Output of a DFT surrogate for materials that may not exist (not first-principles results):

At the ML-r2SCAN+rVV10 level, Cd₄AsPI₂ (Pc, no. 7) (temperature: 300) shows a Tr(κ_L)/3 of the isotopically pure material at 300 K (BTE, r2SCAN functional) of 0.43 W m-1 K-1.
At the ML-DFT (r2SCAN) level, YLiRb₂F₆ (P1, no. 1) (evaluated at temperature T = 300 K) shows a lattice contribution to thermal conductivity in the isotopically pure limit of 0.80 W m-1 K-1.
According to ML-r2SCAN+rVV10, Cd₂Cs₂Te₃ (C2/c, no. 15) (evaluated at temperature T = 300 K) has a lattice contribution to thermal conductivity in the isotopically pure limit of 0.39 W m-1 K-1.
At the ML-DFT (r2SCAN) level, ZnUO₅Cu (P2₁/c, no. 14) (evaluated at temperature T = 300 K) shows a lattice contribution to thermal conductivity in the isotopically pure limit of 3.9 W m-1 K-1.
According to ML-DFT (r2SCAN), RaNb₂O₁₁P₂ (R3̄c, no. 167) has a Tr(κ_L)/3 of the isotopically pure material at 300 K (BTE, r2SCAN functional) of 1.62 W m-1 K-1.
According to ML-DFT (r2SCAN), Nb₄Cu₂O₁₁ (Cc, no. 9) has a Tr(κ_L)/3 of the isotopically pure material at 300 K (BTE, r2SCAN functional) of 1.41 W m-1 K-1.
According to ML-r2SCAN+rVV10, UTeH₃ClO₉ (P1, no. 1) (evaluated at temperature T = 300 K) has a lattice contribution to thermal conductivity in the isotopically pure limit of 1.29 W m-1 K-1.
According to ML-DFT (r2SCAN), SnBa₂ (Fm3̄m, no. 225) (temperature: 300) has a Tr(κ_L)/3 of the isotopically pure material at 300 K (BTE, r2SCAN functional) of 2.35 W m-1 K-1.
According to ML-DFT (r2SCAN), Bi₃B₇O₁₂ (P1̄, no. 2) (evaluated at temperature T = 300 K) has a lattice contribution to thermal conductivity in the isotopically pure limit of 4.1 W m-1 K-1.
According to ML-DFT (r2SCAN), W₃Sc₇O₂₀ (P2₁2₁2, no. 18) (evaluated at temperature T = 300 K) has a lattice contribution to thermal conductivity in the isotopically pure limit of 2.94 W m-1 K-1.
At the ML-DFT (r2SCAN) level, GdSiNbO₆ (P4₂nm, no. 102) (evaluated at temperature T = 300 K) shows a lattice contribution to thermal conductivity in the isotopically pure limit of 5.5 W m-1 K-1.
At the ML-DFT (r2SCAN) level, K₃GeO₃NH₂ (P1̄, no. 2) (evaluated at temperature T = 300 K) shows a lattice contribution to thermal conductivity in the isotopically pure limit of 1.37 W m-1 K-1.
According to ML-r2SCAN+U, NiYLaO₄ (P1̄, no. 2) (evaluated at temperature T = 300 K) has a lattice contribution to thermal conductivity in the isotopically pure limit of 3.4 W m-1 K-1.
According to ML-DFT (r2SCAN), Mg5Zn4In2O12 (Pnma) has a Tr(κ_L)/3 of the isotopically pure material at 300 K (BTE, r2SCAN functional) of 7.6 W m-1 K-1.
At the ML-DFT (r2SCAN) level, Zn₃BeCa₂P₄ (C2/m, no. 12) (evaluated at temperature T = 300 K) shows a lattice contribution to thermal conductivity in the isotopically pure limit of 3.5 W m-1 K-1.
At the ML-DFT (r2SCAN) level, In₄HgSb₄Te (R3m, no. 160) shows a Tr(κ_L)/3 of the isotopically pure material at 300 K (BTE, r2SCAN functional) of 2.40 W m-1 K-1.
According to ML-r2SCAN+rVV10, Sn₂ZrSe₆ (P1, no. 1) (temperature: 300) has a Tr(κ_L)/3 of the isotopically pure material at 300 K (BTE, r2SCAN functional) of 1.61 W m-1 K-1.
According to ML-DFT (r2SCAN), SrPo (Fm-3m) has a Tr(κ_L)/3 of the isotopically pure material at 300 K (BTE, r2SCAN functional) of 7.4 W m-1 K-1.
At the ML-DFT (r2SCAN) level, Na₂In₂Bi₂Sb₅Al (P1, no. 1) shows a Tr(κ_L)/3 of the isotopically pure material at 300 K (BTE, r2SCAN functional) of 0.76 W m-1 K-1.
According to ML-r2SCAN+U, ordered Cs₀.₅Rb₀.₅Ba₂UO₅ (P4̄2m, no. 111) (evaluated at temperature T = 300 K) has a lattice contribution to thermal conductivity in the isotopically pure limit of 1.81 W m-1 K-1.
According to ML-DFT (r2SCAN), ordered Na₀.₈Li₁.₂SnAs₂ (P2₁, no. 4) has a Tr(κ_L)/3 of the isotopically pure material at 300 K (BTE, r2SCAN functional) of 0.81 W m-1 K-1.
At the ML-DFT (r2SCAN) level, barium yttrium oxide (Pnma, no. 62) shows a Tr(κ_L)/3 of the isotopically pure material at 300 K (BTE, r2SCAN functional) of 5.6 W m-1 K-1.
At the ML-DFT (r2SCAN) level, Sc₂ZrSrF₁₂ (C2/m, no. 12) (evaluated at temperature T = 300 K) shows a lattice contribution to thermal conductivity in the isotopically pure limit of 1.37 W m-1 K-1.
At the ML-DFT (r2SCAN) level, GaMg₂IrS₄ (I4̄, no. 82) (temperature: 300) shows a Tr(κ_L)/3 of the isotopically pure material at 300 K (BTE, r2SCAN functional) of 5.1 W m-1 K-1.